Neural-network predictions for real and hypothetical materials (not simulated directly):

According to ML-DFT-r2SCAN, MgCdGe2As4 in I-4 has a size of hydrostatic d of 0.00 pC/N.
According to ML-DFT-r2SCAN, NaLi$_{3}$Be$_{2}$B$_{4}$O$_{10}$ in No. 4 has a size of hydrostatic d of 0.84 pC/N.
According to ML-DFT-r2SCAN, HInP$_{2}$O$_{7}$ in No. 160 has a size of hydrostatic d of 1.78 pC/N.
At the ML-r2SCAN+rVV10 and r2SCAN level, NaBaP in No. 189 shows a size of hydrostatic d of 0.00 pC/N.
According to ML-DFT-r2SCAN, HgBa$_{4}$CuO$_{4}$(CO$_{3}$)$_{2}$ in No. 121 has a size of hydrostatic d of 0.10 pC/N.
At the ML-DFT-r2SCAN level, Mg$_{2}$MoO$_{4}$(TeO$_{3}$) in No. 4 shows a size of hydrostatic d of 4.78 pC/N.
According to ML-r2SCAN+rVV10 and r2SCAN, Ag$_{2}$BeSiSe$_{4}$ in No. 82 has a size of hydrostatic d of 0.03 pC/N.
According to ML-DFT-r2SCAN, Sr3Mg6ZrCu2O13 in P1 has a size of hydrostatic d of 4.55 pC/N.
According to ML-DFT-r2SCAN, Ag2Nb4S11 in Cc has a size of hydrostatic d of 5.73 pC/N.
According to ML-DFT-r2SCAN, Ta$_{9}$VO$_{25}$ in No. 82 has a size of hydrostatic d of 0.02 pC/N.
According to ML-r2SCAN+rVV10 and r2SCAN, CdIn2Te2Se2 in P1 has a size of hydrostatic d of 0.64 pC/N.
At the ML-r2SCAN+U and HSE06 level, InMoO$_{4}$ in No. 109 shows a size of hydrostatic d of 1.40 pC/N.
According to ML-PBEsol+U, NiFeTi$_{2}$O$_{6}$ in No. 1 has a size of hydrostatic d of 1.20 pC/N.
At the ML-DFT-r2SCAN level, Ca$_{2}$HgP$_{2}$ in No. 36 shows a size of hydrostatic d of 6.26 pC/N.
According to ML-r2SCAN+rVV10 and r2SCAN, SrCd$_{7}$In$_{16}$Te$_{16}$Se$_{16}$ in No. 5 has a size of hydrostatic d of 0.47 pC/N.
At the ML-r2SCAN and HSE06 level, SrRuVO$_{6}$ in No. 149 shows a size of hydrostatic d of 0.35 pC/N.
At the ML-r2SCAN+U and HSE06 level, FeNbO$_{2}$F$_{4}$ in No. 7 shows a size of hydrostatic d of 4.04 pC/N.
According to ML-DFT-r2SCAN, SrLuPO in No. 4 has a size of hydrostatic d of 4.44 pC/N.
According to ML-r2SCAN+U, GdCoSeO6 in P312 has a size of hydrostatic d of 0.00 pC/N.
According to ML-DFT-r2SCAN, Ba2Sn3O8 in P63mc has a size of hydrostatic d of 0.61 pC/N.
At the ML-r2SCAN+rVV10 and r2SCAN level, InGa$_{2}$PSe$_{3}$ in Cm shows a size of hydrostatic d of 2.91 pC/N.
At the ML-DFT-r2SCAN level, Tl4V3In2As3O24 in I-4m2 shows a size of hydrostatic d of 0.10 pC/N.
According to ML-DFT-r2SCAN, YAl$_{3}$(BO$_{3}$)$_{4}$ in No. 155 has a size of hydrostatic d of 0.07 pC/N.
According to ML-DFT-r2SCAN, TmHO in No. 216 has a size of hydrostatic d of 0.00 pC/N.